Rough figures, taken from calculations and perturbed at random

formula	space group	system	theory	remark	result
diamond cubic silicon	Fd3̄m, No. 227	substitutional aluminum dopant neighboring a nickel interstitial defect	approximate HSE	-	complex binding energy (> 0 is attractive) for Al_Si⁻¹ + Niᵢ⁰ + h⁺ → (Al_Si-Niᵢ)⁰ 0.7 eV
alpha-Al2O3	R-3c	vacancy of Al next to a vacancy of O	approximate HSE	-	(−1/−2) level relative to the valence band maximum 5.27 eV
germanium-I	-	substitutional aluminum dopant neighboring a substitutional nitrogen dopant	approximate HSE	-	complex binding energy (> 0 is attractive) for neutral pair from neutral constituents 1.88 eV
zinc-blende boron nitride	-	vacancy-mediated tin diffusion on the boron sublattice, 2- charge state	approximate r²SCAN	-	migration barrier for 3D percolation 4.45 eV
α-quartz silica	P3₂21, No. 154	carbon substituting for oxygen neighboring phosphorus substituting for silicon	approximate HSE	C_O–P_Si(-1) is lower with its parts further apart	acceptor ionization energy (0/−1) 4.64 eV
bixbyite indium(III) oxide	Ia3̄, No. 206	gallium substituting for indium neighboring a hydrogen interstitial defect	approximate HSE	-	complex binding energy (> 0 is attractive) for Fermi level at the host's own trapped hole's level -0.06 eV
wurtzite gallium nitride	-	silicon substituting for gallium neighboring a fluorine interstitial defect	approximate HSE	Si_Ga–F_i(+2) can rearrange into a lower defect; F_i can rearrange into a lower defect	complex binding energy (> 0 is attractive) for Si_Ga⁺¹ + Fᵢ⁺¹ → (Si_Ga-Fᵢ)⁺² -0.14 eV
rock-salt magnesium oxide	-	aluminum substituting for magnesium neighboring a magnesium-site vacancy	approximate HSE	-	(+2/+1) level relative to the valence band maximum -0.38 eV
cubic gallium phosphide	-	sulfur substituting for phosphorus neighboring sulfur substituting for phosphorus	approximate HSE	-	complex binding energy (> 0 is attractive) for S_P⁺¹ + S_P⁺¹ → (S_P-S_P)⁺² -0.32 eV
w-aluminum nitride	-	nitrogen interstitial	approximate HSE	-	(−1/−3) level relative to the valence band maximum 4.38 eV
monoclinic hafnia	-	niobium substituting for hafnium neighboring strontium substituting for hafnium	approximate HSE	the host may rearrange around Nb_Hf–Sr_Hf(+2); a lower state of Nb_Hf–Sr_Hf(+2) may be missing; the host may rearrange around Sr_Hf(+2)	complex binding energy (> 0 is attractive) for Fermi level at the host's own trapped hole's level 0.03 eV
C	Fd-3m	Al on C's site next to Be on C's site	approximate HSE	-	(+1/0) level relative to the valence band maximum 0.92 eV
4H-SiC	P63mc	Mg on Si's site next to interstitial C	approximate HSE	Mg_Si–C_i(+2) can rearrange into a lower defect; Mg_Si–C_i can rearrange into a lower defect	complex binding energy (> 0 is attractive) for Mg_Si⁰ + Cᵢ⁺² → (Mg_Si-Cᵢ)⁺² 2.57 eV
ordered ferroelectric HZO	-	carbon interstitial migration, 2- charge state	approximate HSE	-	E_m along [1 0 0] 2.07 eV
α-quartz germania	-	tin interstitial migration, 2+ charge state	approximate r²SCAN	-	E_m along [0 0 1] 0.1 eV
beta-silicon nitride	-	boron substituting for silicon neighboring germanium substituting for silicon	approximate HSE	-	complex binding energy (> 0 is attractive) for neutral pair from neutral constituents -0.25 eV
Si2N2O	Cmc21	N on O's site next to N on O's site	approximate HSE	-	complex binding energy (> 0 is attractive) for N_O⁰ + N_O⁺¹ → (N_O-N_O)⁺¹ 2.13 eV
CuAu-type As₂GaIn	-	sulfur substituting for arsenic neighboring tellurium substituting for arsenic, ordered alloy	approximate HSE	-	complex binding energy (> 0 is attractive) for neutral pair from neutral constituents 0.13 eV
baddeleyite (zirconium dioxide)	-	hafnium substituting for zirconium neighboring titanium substituting for zirconium	approximate HSE	-	complex binding energy (> 0 is attractive) for Hf_Zr⁰ + Ti_Zr⁰ → (Hf_Zr-Ti_Zr)⁰ 0.22 eV
IGZO (InGaZnO₄)	P2/m, No. 10	gallium-on-zinc antisite neighboring nitrogen substituting for oxygen, ordered alloy	approximate HSE	Ga_Zn–N_O(+4) may not be converged	(+4/+1) level relative to the valence band maximum 0.5 eV
ZB gallium arsenide	-	magnesium substituting for gallium neighboring sulfur substituting for arsenic	approximate HSE	-	complex binding energy (> 0 is attractive) for p-type limit, E_F = E_v 0.77 eV
zinc-blende cadmium telluride	-	vacancy-mediated magnesium diffusion on the cadmium sublattice, 2- charge state	approximate HSE	-	migration barrier for 3D percolation 0.87 eV
zinc-blende indium phosphide	F4̄3m, No. 216	oxygen substituting for phosphorus neighboring silicon substituting for indium	approximate HSE	-	complex binding energy (> 0 is attractive) for O_P⁺¹ + Si_In⁺¹ → (O_P-Si_In)⁺² 0.51 eV
B4 zinc oxide	-	sodium substituting for zinc neighboring silicon substituting for zinc	approximate HSE	a level of Na_Zn may be missing	complex binding energy (> 0 is attractive) for n-type limit, E_F = E_c 1.12 eV